Estimates for ideal, clean interfaces

| formula | method | remark | work per unit area to separate the interface into two free surfaces [J m⁻²] |
|---|---|---|---|
| Zr3Al3C5 (0001) on Ag2GeS3 (010) | ML-predicted r2SCAN+rVV10 | this method failed a lab check: work of separation | 2.15 |